Estimates from a network trained on simulations for real and hypothetical materials (not first-principles results).

| compound | space group | method | remark | result |
|---|---|---|---|---|
| Cu₂MgSiTe₄ | I4̄2m | ML-HSE06 | - | estimated band gap 1.59 eV |
| CuOsS2 | P-4m2 | ML-r2SCAN+rVV10 | - | B0 106 GPa |
| amorphous Co69Hf17Ni10Fe4 | - | ML-r2SCAN | a learned potential made the glass | formation energy -0.05 eV atom⁻¹ |
| In₀.₃₁₂₅Al₀.₆₈₇₅As/In₀.₁₂₅Al₀.₈₇₅As, (001) orientation, at the in-plane lattice constant of GaSb | - | ML-HSE06 + spin-orbit coupling | this method failed a lab check | hole barrier from the first layer into the second layer 0.03 eV |
| Nb4N5 on diamond(001) | - | ML-r2SCAN with HSE06 band edges | this method failed a lab check | electron barrier height 4.26 eV |
| MoN/Si(111) Schottky contact, with La segregated at the interface | - | ML-r2SCAN with HSE06 band edges | this method failed a lab check | electron barrier height 0.31 eV |
| RbNbSO₃F₄ | P2₁/m | ML-r2SCAN | - | ion-clamped dielectric constant (r²SCAN) 2.44 |
| monolayer GaTe on NbN(100) | - | ML-r2SCAN+rVV10 with HSE06 band edges | this method failed a lab check | electron barrier height 0.28 eV |